Surrogate-model predictions

formula	method	remark	result
Ca (001) on top of ZrSiO₄ (101)	ML-r2SCAN+rVV10	this method failed a lab check: a work of adhesion's change between two substrates	interface separation energy 1.65 J m⁻²
Cmcm CaTi2O4(001) on Im-3m Na(111)	ML-r2SCAN+rVV10	-	work of separation per unit area 0.65 J m⁻²
Ra (110) covered by PtGe₂ (010)	ML-r2SCAN+rVV10	-	work of separation per unit area 1.78 J m⁻²
I-42d CuInSe2(103) on Pnnm FeAs2(010)	ML-r2SCAN+rVV10	-	work of separation per unit area 0.9 J m⁻²
Fd-3m MgCu2(111) on Cmce Ga(111)	ML-r2SCAN+rVV10	-	work of separation per unit area 2.6 J m⁻²
TiAl(101) on B-ended AlB2(0001) (aluminium diboride structure)	ML-r2SCAN+rVV10	this method has passed no lab check, and failed one on pairs that react	interface separation energy 4.25 J m⁻²
GdScO₃ (110) covered by TiIr₃ (111)	ML-r2SCAN+rVV10	this method failed a lab check: work of separation	work of separation per unit area 2.05 J m⁻²
BAs (111)B covered by cubic C (111)	ML-r2SCAN+rVV10	-	work of separation per unit area 3.44 J m⁻²
Ag₂GeO₃ (010) covered by V₅Si₃ (101)	ML-r2SCAN+rVV10	this method failed a lab check: work of separation	work of separation per unit area 3.43 J m⁻²
Ni₃C (01-12) covered by Hf (10-10)	ML-r2SCAN+rVV10	-	work of separation per unit area 4.56 J m⁻²
Cmc21 WP2(010) on Cmcm NiB(111)	ML-r2SCAN+rVV10	-	work of separation per unit area 1.64 J m⁻²
VH₂ (111) covered by BaNb₇O₉ (001)	ML-r2SCAN+rVV10	-	work of separation per unit area 0.99 J m⁻²